ML-r2SCAN+rVV10 gives a V(S)^{0} center in Lu2GeS [#166] a total magnetic moment change ΔM upon vacancy formation of 0.005 Bohr magnetons. ML-HSE06 gives a V(S)^{0} center in ordered Mg0.75Hg0.25S [#31] a total magnetic moment change ΔM upon vacancy formation of 0.001 Bohr magnetons. ML-r2SCAN predicts that a V(Mg)^{0} center in NiMg3Si3 [#60] has a total magnetic moment change ΔM upon vacancy formation of 0.004 Bohr magnetons. ML-r2SCAN+U predicts that a V(O)^{0} center in SbCrO3 [#148] has a total magnetic moment change ΔM upon vacancy formation of -0.001 Bohr magnetons. ML-r2SCAN+rVV10 predicts that a V(Sn)^{0} center in Sn4AgCs3 [#59] has a total magnetic moment change ΔM upon vacancy formation of 0.000 Bohr magnetons. ML-r2SCAN predicts that a V(Co)^{0} center in SnIr4Co4Mn4Sb3 [#215] has a total magnetic moment change ΔM upon vacancy formation of -2.839 Bohr magnetons. ML-PBEsol gives a V(P)^{0} center in NbHfP2 [#166] a total magnetic moment change ΔM upon vacancy formation of -0.001 Bohr magnetons. ML-r2SCAN gives a V(Se)^{0} center in Rb6Si2Se7 [#15] a total magnetic moment change ΔM upon vacancy formation of 0.004 Bohr magnetons. ML-r2SCAN gives a neutral O vacancy in Mg4Sc2Ta2Sb2O17 [P1] a total magnetic moment change ΔM upon vacancy formation of 0.000 Bohr magnetons. ML-PBEsol gives a neutral O vacancy in NbAsO5 [Cc] a total magnetic moment change ΔM upon vacancy formation of 0.000 Bohr magnetons. ML-r2SCAN gives a V(Co)^{0} center in CoSc2Si [#38] a total magnetic moment change ΔM upon vacancy formation of 0.797 Bohr magnetons. ML-r2SCAN+rVV10 predicts that a V(S)^{0} center in Ga3Y8Te4S [#166] has a total magnetic moment change ΔM upon vacancy formation of 0.000 Bohr magnetons. ML-r2SCAN gives a V(Ru)^{0} center in RuMgLa2Ba [#146] a total magnetic moment change ΔM upon vacancy formation of 0.002 Bohr magnetons. ML-r2SCAN predicts that a V(O)^{0} center in pyrochlore Sn2Sm2O7 (remark: 4f moments left out) has a total magnetic moment change ΔM upon vacancy formation of -0.001 Bohr magnetons. ML-r2SCAN+rVV10 gives a V(Ge)^{0} center in Ag5GeSb4PSe13 [#164] a total magnetic moment change ΔM upon vacancy formation of -0.003 Bohr magnetons. ML-r2SCAN+rVV10 predicts that a V(Cd)^{0} center in Cd3Te2S [#44] has a total magnetic moment change ΔM upon vacancy formation of -0.001 Bohr magnetons. ML-r2SCAN predicts that a neutral O vacancy in Li4GeRuO6 [R-3m] has a total magnetic moment change ΔM upon vacancy formation of 0.015 Bohr magnetons. ML-r2SCAN gives a V(Dy)^{0} center in AlRu2Dy2Si3 [#38] (remark: 4f moments left out) a total magnetic moment change ΔM upon vacancy formation of 0.000 Bohr magnetons. ML-r2SCAN gives a neutral Ir vacancy in Gd2Zr2Ir3 [C2/m] a total magnetic moment change ΔM upon vacancy formation of 0.161 Bohr magnetons. ML-r2SCAN+rVV10 gives a V(Ag)^{0} center in ScAgSe2 [#160] a total magnetic moment change ΔM upon vacancy formation of 0.001 Bohr magnetons. ML-r2SCAN+rVV10 gives a V(Te)^{0} center in Cu3Sb4Te8 [#12] a total magnetic moment change ΔM upon vacancy formation of -0.001 Bohr magnetons. ML-r2SCAN predicts that a neutral O vacancy in Ba2FeMoO8 [I-4] has a total magnetic moment change ΔM upon vacancy formation of 0.037 Bohr magnetons. ML-r2SCAN predicts that a neutral P vacancy in Al2Ti5P3 [R-3m] has a total magnetic moment change ΔM upon vacancy formation of 0.005 Bohr magnetons. ML-r2SCAN+rVV10 gives a neutral Ag vacancy in Ag6HfF12 [R-3] a total magnetic moment change ΔM upon vacancy formation of 0.869 Bohr magnetons.